Q: What does ML-HSE06 hybrid DFT give for Ce2H2IBr3 [No. 156]?
A: The predicted band gap is 3.8 eV.

Task: estimate the ML-r²SCAN+rVV10 with HSE06 band edges result for KO (110) (Cmce)/TeO3 (01-12) (R-3c).
Answer: valence-band edge of the film above that of the substrate 2.1 eV